Neural-network predictions for possibly hypothetical materials (not first-principles results):

crystal	symmetry	method	valence-band hole effective mass within the ab plane [m0]
KPt2O3	R-3m	ML-r2SCAN	1.44
NiFeO2	P63/mmc	ML-r2SCAN+U	6.8
Sc2Ga3SiBiO11	R-3	ML-r2SCAN	3.8
SbRuF6	R-3	ML-r2SCAN	9.0
CsLiS	P4/nmm	ML-r2SCAN+rVV10	1.03
BaSrTeSe	P-62m	ML-r2SCAN+rVV10	0.90
LaGd(AsO4)2	I-4m2	ML-r2SCAN	3.11
CsLiHg2Br6	R-3	ML-r2SCAN+rVV10	2.43
strontium chromite	P4/mbm	ML-r2SCAN+U	2.61
AgPN2	I-42d	ML-r2SCAN	1.44
SrPb3S4	I4/mmm	ML-r2SCAN+rVV10	0.157
CaBi3O4Br3	I4mm	ML-r2SCAN+rVV10	0.71
Ca4N2ICl	R-3m	ML-r2SCAN+rVV10	4.8
Na6MgTe4	R-3c	ML-r2SCAN+rVV10	2.11
AcMgIO6	P312	ML-r2SCAN	5.5
Cs2Cu2SiS4	P4_2/mcm	ML-r2SCAN+rVV10	1.69
PbIn2F4	I4/mmm	ML-r2SCAN+rVV10	0.93
Rb3F4	R-3m	ML-r2SCAN	15.8
Sr4TaVCo2O12	I4/mmm	ML-r2SCAN+U	1.33
Fr2TaSBr5	I4mm	ML-r2SCAN+rVV10	2.25
Am4Sc3Ta2SnO16	R-3m	ML-r2SCAN	13.2
NaLaTeSe	R3m	ML-r2SCAN+rVV10	0.95
Sr4Zr3TiO12	P6_3/mmc	ML-r2SCAN	1.48
Sc2(CN2)3	R-3c	ML-r2SCAN	3.8